# Output of a DFT surrogate for possibly hypothetical materials (not simulated directly)

ML-r2SCAN with HSE06's shift run on glassy Se0.35Ti0.28Te0.2Ge0.17 (remark: a learned potential made the glass; this method failed a lab check) finished: predicted Tauc gap = 1.36 eV